Estimated by a model fitted to DFT

estimated r2SCAN+rVV10 run on TiAl(101)/OsO2(101) interface (remark: this method has passed no lab check, and failed one on pairs that react) finished: work of separation = 4.78 J/m²
estimated r2SCAN+rVV10 run on V8N(100) [P42/mnm] on RbDyO2(0001) [R-3m] (remark: this method failed a lab check: work of separation) finished: work of separation = 0.52 J/m²
estimated r2SCAN+rVV10 run on Pd7Se4(010) [P21212] on Cs2S(100) [Pnma] (remark: this method failed a lab check: work of separation) finished: work of separation = 0.72 J/m²
estimated r2SCAN+rVV10 run on HoMg(100) [Pm-3m] on Ti3O(10-11) [P-31c] finished: work of separation = 2.91 J/m²
estimated r2SCAN+rVV10 run on Cmcm LaRh(010) on Fm-3m Co2FeAl(100) finished: work of separation = 3.11 J/m²
estimated r2SCAN+rVV10 run on Ce(111)/N-terminated MoN(11−20) interface (remark: this method has passed no lab check, and failed one on pairs that react) finished: work of separation = 3.53 J/m²
estimated r2SCAN+rVV10 run on P63/mmc C(0001) on Fm-3m CaTe(100) (remark: this method failed a lab check: work of separation) finished: work of separation = 0.23 J/m²
estimated r2SCAN+rVV10 run on R-3m Sb2Te2Se(0001) on P63/mmc LaSeF(10-12) finished: work of separation = 0.4 J/m²
estimated r2SCAN+rVV10 run on CrB(010) [Cmcm] on BaO(100) [Fm-3m] (remark: this method failed a lab check: work of separation) finished: work of separation = 1.18 J/m²
estimated r2SCAN+rVV10 run on Fm-3m CdO(100) on Pm-3m Ca3PN(100) finished: work of separation = 1.21 J/m²
estimated r2SCAN+rVV10 run on I4/mcm Fe2B(001) on Fddd RuAl2(101) (remark: this method failed a lab check: work of separation) finished: work of separation = 4.22 J/m²
estimated r2SCAN+rVV10 run on TmOI(001) [P4/nmm] on SrBi2Ta2O9(100) [Cmc21] finished: work of separation = 0.3 J/m²
estimated r2SCAN+rVV10 run on TaAs(103) [I41md] on Al(110) [Fm-3m] finished: work of separation = 1.64 J/m²
estimated r2SCAN+rVV10 run on Au(100) [Fm-3m] on NbO(110) [Pm-3m] finished: work of separation = 2.28 J/m²
estimated r2SCAN+rVV10 run on Hf3Al3C5(0001) [P63/mmc] on MoO2(100) [P21/c] finished: work of separation = 3.02 J/m²
estimated r2SCAN+rVV10 run on Fddd RuAl2(111) on Pnma GeS(001) finished: work of separation = 1.23 J/m²
estimated r2SCAN+rVV10 run on Pm(0001) [P63/mmc] on NbC(100) [Fm-3m] finished: work of separation = 2.64 J/m²
estimated r2SCAN+rVV10 run on Pt(111) [Fm-3m] on RbHoS2(0001) [R-3m] (remark: this method failed a lab check: work of separation) finished: work of separation = 0.45 J/m²
estimated r2SCAN+rVV10 run on P63/mmc VP(10-10) on Immm V3B4(001) finished: work of separation = 3.77 J/m²
estimated r2SCAN+rVV10 run on Pd(111) [Fm-3m] on ZrRh3(110) [Pm-3m] finished: work of separation = 3.99 J/m²
estimated r2SCAN+rVV10 run on V3Si(110) [Pm-3n] on HfH2(112) [I4/mmm] finished: work of separation = 3.56 J/m²
estimated r2SCAN+rVV10 run on PrMg2(100) [Fd-3m] on Ba3TiS5(001) [I4/mcm] (remark: this method failed a lab check: work of separation) finished: work of separation = 1.05 J/m²
estimated r2SCAN+rVV10 run on TmIn3(100) [Pm-3m] on YF3(010) [Pnma] (remark: this method failed a lab check: work of separation) finished: work of separation = 0.62 J/m²
estimated r2SCAN+rVV10 run on TiAl(101)/KCl(001) interface (remark: this method failed a lab check: a work of adhesion's change between two substrates) finished: work of separation = 0.4 J/m²
estimated r2SCAN+rVV10 run on Ni3Sn4(100) [C2/m] on Ni(100) [Fm-3m] finished: work of separation = 3.42 J/m²
estimated r2SCAN+rVV10 run on Ca2Si(001) [Pnma] on BaCl2(001) [Pnma] finished: work of separation = 0.99 J/m²
estimated r2SCAN+rVV10 run on Ta5B6(010) [Cmmm] on CdUO4(010) [Cmmm] (remark: this method failed a lab check: work of separation) finished: work of separation = 1.65 J/m²
estimated r2SCAN+rVV10 run on Hf2Te(100) [C2/m] on NbB2(11-20) [P6/mmm] finished: work of separation = 2.6 J/m²
estimated r2SCAN+rVV10 run on TiAl(101) on MoC(10−11) (tungsten carbide structure) (remark: this method has passed no lab check, and failed one on pairs that react) finished: work of separation = 3.77 J/m²
estimated r2SCAN+rVV10 run on TiSi(001) [Pnma] on Cs2S(101) [Pnma] (remark: this method failed a lab check: work of separation) finished: work of separation = 0.91 J/m²
estimated r2SCAN+rVV10 run on P21/m TaSe3(001) on C2/m HgCdO2(11-1) (remark: this method failed a lab check: work of separation) finished: work of separation = 0.61 J/m²
estimated r2SCAN+rVV10 run on Nd2O2S(0001) [P-3m1] on AgGaSe2(101) [I-42d] finished: work of separation = 0.55 J/m²